Rough figures, taken from calculations and perturbed at random

With approximate HSE06, we obtain for C substituting for O with one Al atom in place of a host In atom as its nearest neighbour in bixbyite In2O3 (remark: the host may rearrange around C_O(+4)) a binding energy (positive if they attract) (Al_In(0) + C_O(+4) → Al_In–C_O(+4)) of 1.13 eV.
With approximate HSE06, we obtain for gallium on the silicon site next to substitutional tin on the silicon sublattice in diamond cubic Si (Fd-3m) a neutral complex dissociation energy of 0.2 eV.
With approximate HSE06, we obtain for a nearest-neighbor pair of Si at an Al site and Ga in place of one Al atom in θ-Al2O3 (C2/m) a binding energy associated with Ga_Al(0) + Si_Al(+1) → Ga_Al–Si_Al(+1) of -0.17 eV.
With approximate HSE06, we obtain for the Cd_Ga-V_Ga pair in wurtzite GaN (P63mc) (remark: Cd_Ga–v_Ga(-4) may not be converged; Cd_Ga–v_Ga can rearrange into a lower defect) an energy gain upon Cd_Ga(-1) + v_Ga(-3) → Cd_Ga–v_Ga(-4) of -1.34 eV.
With approximate HSE06, we obtain for the 1NN complex of the Ta_Hf substitutional defect with a single Zr atom replacing Hf in HfO2 (Pca21) (remark: some electrons of Ta_Hf–Zr_Hf(-4) may be the host's own; some electrons of Ta_Hf(-4) may be the host's own) a pair binding energy (Ta_Hf(-4) + Zr_Hf(0) → Ta_Hf–Zr_Hf(-4)) of 0.25 eV.
With approximate HSE06, we obtain for a complex of substitutional Ca on the Zr sublattice and substitutional N on the O sublattice in monoclinic ZrO2 (remark: Ca_Zr–N_O(+5) may not be converged; the host may rearrange around Ca_Zr(0)) a complex binding energy, Ca_Zr(0) + N_O(+5) → Ca_Zr–N_O(+5) of 1.21 eV.
With approximate r2SCAN, we obtain for interstitial Ag carrying total charge +1 in zinc-blende ZnSe a hopping barrier for long-range diffusion (in all three dimensions) of 0.01 eV.
With approximate HSE06, we obtain for Al on the Mg site next to a B atom occupying a Mg site in MgO (Fm-3m) (remark: Al_Mg–B_Mg(-1) has rearranged away from the named sites; Al_Mg–B_Mg can rearrange into a lower defect) a CBM-referenced depth of ε(+1/-1) of 1.16 eV.
Calculations on a Sc vacancy in cubic Sc2O3 (Ia-3) with approximate HSE06 (remark: the host may rearrange around v_Sc(+2); the host may rearrange around v_Sc(+1); a lower state of v_Sc(+2) may be missing) yield a ε(+2/+1) referenced to the valence band edge of 0.42 eV.
Calculations on Zr on the Al sublattice and substitutional S on the N site side by side in wurtzite AlN with approximate HSE06 yield a binding energy for S_N(+1) + Zr_Al(0) → S_N–Zr_Al(+1) of 0.88 eV.
Calculations on C on O's site next to a vacancy of O in Hf0.5Zr0.5O2 in hafnia's polar orthorhombic form, with Hf and Zr in alternate (001) planes with approximate HSE06 (remark: the host may rearrange around C_O(+4)) yield a binding energy evaluated at mid-gap of 0.51 eV.
Calculations on substitutional Si on the Cd sublattice diffusing with a Cd vacancy in the 0 charge state in CdTe (zinc-blende) with approximate HSE06 yield a migration barrier (in all three dimensions) of 2.43 eV.
Calculations on the nearest-neighbour configuration of Zn substituting for Ga and Ge at a site normally held by Ga in β-Ga2O3 with approximate HSE06 yield an energy of the +1/0 transition above the valence band top of 0.57 eV.
Calculations on F(i) in charge state -1 in rhombohedral LiTaO3 with approximate HSE06 yield a migration barrier (in all three dimensions) of 0.66 eV.
With approximate HSE06, we obtain for the 0 state of Si-site Sn with an adjacent Si vacancy in SiC (4H, unpaired electrons: 2) a migration energy (within the (0 0 1) plane) of 6.25 eV.
Calculations on a complex of a B_Si substitution and a Li_i interstitial in α-quartz SiO2 with approximate HSE06 yield a binding energy with pair and constituents neutral of 6.8 eV.
With approximate HSE06, we obtain for a nearest-neighbor pair of a vacant O site and Zn on the Cu site in cuprite (Cu2O) a binding energy at E_F = mid-gap of 0.53 eV.
Calculations on C in interstitial configuration in W (bcc) with approximate r2SCAN yield an energy barrier for diffusion (excluding formation) (in all three dimensions) of 1.07 eV.
With approximate HSE06, we obtain for Sb on Si's site next to a vacancy of Ge in zinc-blende SiGe (an ordered alloy) (remark: Sb_Si–v_Ge(+1) can rearrange into a lower defect; Sb_Si–v_Ge(0) can rearrange into a lower defect; Sb_Si–v_Ge can rearrange into a lower defect; at or just beyond a band edge in HSE06) a thermodynamic +1/0 level above the valence band of 0.02 eV.
With approximate HSE06, we obtain for the Be-on-B substitution paired with the N vacancy at nearest-neighbour distance in BN (F-43m) (remark: Be_B–v_N(-2) has rearranged away from the named sites; v_N can rearrange into a lower defect) a binding energy (positive if they attract) (Fermi level at the conduction band's bottom) of -0.09 eV.
Calculations on Ru_i^+1 in YOF (rhombohedral, unpaired electrons: 1) with approximate r2SCAN (remark: The lowest form's or the saddle's largest moves, in the smaller cell and then in HSE06, add up to over 0.8 Å, so HSE06's value is less sure) yield a kinetic barrier to long-range diffusion (within the (0 0 1) plane) of 3.41 eV.
Calculations on interstitial H beside an O_P substitution in zinc-blende InP (F-43m) with approximate HSE06 yield a binding energy (Fermi level at mid-gap) of 1.05 eV.
Calculations on a vacancy on the O site beside a missing In atom in crystalline InGaZnO4, with Ga and Zn ordered in rows with approximate HSE06 (remark: the host may rearrange around v_In–v_O(+2); a lower state of v_In–v_O(+2) may be missing; the host may rearrange around v_In(0)) yield a stabilization energy of the pair in v_In(0) + v_O(+2) → v_In–v_O(+2) of 1.15 eV.
Calculations on P on Si's site next to interstitial O in β-Si3N4 (P63/m) with approximate HSE06 yield a +1/0 level, VBM-referenced of 1.57 eV.